Machine-learning estimates, not calculations

PtAl(100) [P2₁3]/V₃B₄(001) [Immm]
functional: estimated r2SCAN+rVV10
work of separation: 3.74 J/m²